Calculated results with some random noise added

Formula	Space group	System	Functional	Remark	Result
rutile GeO2	-	Sn on the Ge site paired with a Ge vacancy [-4]	approximate r2SCAN	-	diffusion barrier (along [0 0 1]) 2.8 eV
Si	-	diffusing Al interstitials carrying total charge +1, diamond-cubic	approximate HSE06	-	migration enthalpy (at least along [1 0 -1]) 1.43 eV
ZnTe	F-43m	interstitial Ta atoms in charge state +2, zinc-blende, unpaired electrons: 3	approximate r2SCAN	The search reached its limit of time before it had tried every likely hop, so a lower path is likelier than usual; If the spin changes on the way, to 1 unpaired electrons, the barrier in r2SCAN could be as low as 1.74 eV	migration energy (in all three dimensions) 2 eV
AlN	P63mc	Mo on interstitial sites with charge +2, wurtzite, unpaired electrons: 2	approximate HSE06	-	migration energy (within the (0 0 1) plane) 1.73 eV
ZrSiO4	-	0 state of mobile interstitial Pd, zircon-type	approximate r2SCAN	-	diffusion barrier (along [0 0 1]) 0.11 eV
BN	F-43m	migration of interstitial Mg, zinc-blende, charge +2	approximate r2SCAN	-	migration barrier (in all three dimensions) 1.33 eV
Sc2O3	-	Cl(O) diffusing via V(O) [+1], bixbyite	approximate r2SCAN	At the lowest form or the saddle a carrier is only weakly bound, and spreads over much of the supercell	long-range migration barrier (in all three dimensions) 3.02 eV
MoS2	P63/mmc	diffusing Br interstitials, q = -1, bulk 2H	approximate HSE06	r2SCAN's barrier changed by -0.31 eV from the smaller supercell to the larger, so it may not be converged in the cell's size	activation energy for migration (within the (0 0 1) plane) 1.19 eV
WS2	-	H in interstitial configuration [+1], bulk 2H	approximate HSE06	-	hopping barrier for long-range diffusion (within the (0 0 1) plane) 0.89 eV
WSe2	P63/mmc	Zr migration by the interstitial mechanism, bulk 2H, charge +2, unpaired electrons: 2	approximate r2SCAN	r2SCAN's barrier changed by -0.15 eV from the smaller supercell to the larger, so it may not be converged in the cell's size	migration barrier (within the (0 0 1) plane) 0.6 eV
ZrO2	P21/c	vacancy-assisted S on O sites (with V_O) with charge 0, monoclinic	approximate r2SCAN	In HSE06, in the smaller cell, the end of a hop relaxed to below the form that HSE06's barrier counts from, so that barrier may be too low by about 0.1 eV	migration barrier (along [0 1 0]) 2.27 eV
ZnO	P63mc	Sn migration by the interstitial mechanism, wurtzite, charge +4	approximate r2SCAN	r2SCAN's barrier changed by +0.32 eV from the smaller supercell to the larger, so it may not be converged in the cell's size; In r2SCAN another form that isn't compact lies up to 0.3 eV below the one that the barrier counts from	migration energy (within the (0 0 1) plane) 1.34 eV